These calculated values have been blurred a little, so none is exact

Crystal, Symmetry, System, Theory, Remark, Result
monoclinic ZrO2, -, 1NN complex of a single La atom replacing Zr with Nb on the Zr sublattice, approximate HSE06, -, 0/-1 ionization level above the VBM 3.91 eV
InGaZnO4, P2/m, "substitutional Al on the Zn sublattice paired with Sn substituting for Ga, an ordered alloy", approximate HSE06, at or just beyond a band edge in HSE06, ε(+2/0) above the valence band maximum 3.02 eV
"zircon, ZrSiO4", -, F_O-H_i complex, approximate HSE06, -, location of ε(0/-1) above the valence band edge 5.74 eV
wurtzite AlN, -, complex of an O atom occupying a N site and the N vacancy, approximate HSE06, -, energy of the 0/-1 transition above the valence band top 4.66 eV
monoclinic HfO2, -, V_O defect paired with W on the Hf sublattice at nearest-neighbour distance, approximate HSE06, -, -1/-2 thermodynamic level (from VBM) 4.79 eV
CaF2, Fm-3m, nearest-neighbor pair of interstitial H and substitutional Y on the Ca sublattice, approximate HSE06, the host may rearrange around Y_Ca–H_i(-1); the host may rearrange around Y_Ca–H_i(-2), E(-1/-2) − E_VBM 9.43 eV
wurtzite GaN, -, N at an interstitial site paired with substitutional P on the N site at nearest-neighbour distance, approximate HSE06, -, +1/0 thermodynamic level (from VBM) 1.49 eV
diamond, -, Be on C's site next to N on C's site, approximate HSE06, -, transition level above valence band (0/-1) 1.42 eV
diamond cubic Si, -, nearest-neighbor pair of interstitial lithium and substitutional gold on the silicon sublattice, approximate HSE06, -, transition level above valence band (+1/0) 0.14 eV
α-quartz SiO2, -, C on O's site, approximate HSE06, -, +2/0 charge-state transition energy above the VBM 1.78 eV
zinc-blende ZnTe, -, Zn vacancy, approximate HSE06, -, thermodynamic 0/-1 level above the valence band 0.46 eV
zinc-blende GaAs, F-43m, Cu substituting for Ga paired with B at a site normally held by Ga at nearest-neighbour distance, approximate HSE06, -, "-1/-2 level, VBM-referenced 0.29 eV"
β-Ga2O3, C2/m, Li_Ga-Sn_Ga complex, approximate HSE06, -, position of the 0/-1 level above the VBM 1.3 eV
3C-SiC, F-43m, N atom occupying a C site paired with an O_C substitution, approximate HSE06, -, +3/+2 charge-state transition energy above the VBM 1.15 eV
HfZrO4, Pc, "Al_Hf-V_O complex, an ordered alloy", approximate HSE06, -, +2/+1 ionization level above the VBM 0.53 eV
zinc-blende CdTe, F-43m, nearest-neighbour pair of Ga on the Cd sublattice and a single Ga atom replacing Cd, approximate HSE06, -, transition level above valence band (+2/0) 1.34 eV
quartz-type GeO2, -, 1NN complex of Al substituting for Ge with one Al atom in place of a host Ge atom, approximate HSE06, -, energy of the -1/-2 transition above the valence band top 2.71 eV
α-Al2O3, -, V_Al defect and Ga on the Al sublattice on neighbouring sites, approximate HSE06, Ga_Al–v_Al(+1) can rearrange into a lower defect; Ga_Al–v_Al can rearrange into a lower defect, location of ε(+1/0) above the valence band edge 0.82 eV
rhombohedral LaAlO3, -, complex of the La monovacancy and Sr on the La sublattice at nearest-neighbour separation, approximate HSE06, -, thermodynamic charge transition level (-3/-4) from the valence band 0.92 eV
litharge-type SnO, -, nearest-neighbor pair of a Sn vacancy and In substituting for Sn, approximate HSE06, -, -1/-3 level relative to the VBM 0.83 eV
bixbyite In2O3, -, N substituting for O immediately neighbouring substitutional Al on the In site, approximate HSE06, the host may rearrange around Al_In–N_O(+4); the host may rearrange around Al_In–N_O(+3), ε(+4/+3) above the valence band maximum 1.5 eV
bulk 2H-WS2, -, S vacancy in the first coordination shell of a vacancy on the W sublattice, approximate HSE06, v_S–v_W(-3) may not be converged; at or just beyond a band edge in HSE06, -2/-3 thermodynamic level (from VBM) 1.52 eV
Si2N2O, Cmc21, B on Si's site next to N on O's site, approximate HSE06, -, thermodynamic charge transition level (+2/+1) from the valence band 0.32 eV
cubic BN, -, nearest-neighbor pair of a S atom occupying a N site and C in place of one N atom, approximate HSE06, -, position of the +1/0 level above the VBM 0.75 eV